Machine-learning estimates, not calculations

crystal & symmetry & system & method & result \\
\hline
monoclinic HfO2 & - & Y on Hf's site next to interstitial Fe & ML-predicted HSE06 & binding energy (positive if they attract) (Y_Hf(-1) + Fe_i(+2) → Y_Hf–Fe_i(+1)) 0.7 eV \\
rhombohedral LaAlO3 & R-3c & extra, interstitial Cr atom beside Ga substituting for Al & ML-predicted HSE06 & fixed-charge binding energy for Ga_Al(0) + Cr_i(+3) → Ga_Al–Cr_i(+3) 0.16 eV \\
crystalline InGaZnO4, with Ga and Zn ordered in rows & - & single As atom replacing Ga paired with substitutional Ge on the In site at nearest-neighbour distance & ML-estimated HSE06 & binding energy of the neutral pair 0.04 eV \\
theta-Al2O3 & - & Re at a site normally held by Al in the first coordination shell of Cl on the O sublattice & ML-predicted HSE06 & binding energy for all-neutral constituents 2.24 eV \\
4H-SiC & - & Sn in place of one Si atom paired with interstitial H & surrogate HSE06 & binding energy of the +1 complex 0.21 eV \\
wurtzite ZnO & - & nearest-neighbour pair of a single N interstitial and one Ta atom in place of a host Zn atom & estimated HSE06 & binding energy of the +2 complex 2.07 eV \\
bixbyite In2O3 & - & complex of a Sr_In substitution and a V_In vacancy & surrogate HSE06 & binding energy (positive if they attract) (between neutral defects) 1.79 eV \\
HfZrO4 & Pc & Ti substituting for Zr beside Sc at a Hf site, an ordered alloy & ML-predicted HSE06 & fixed-charge binding energy (q = +2) 0.07 eV \\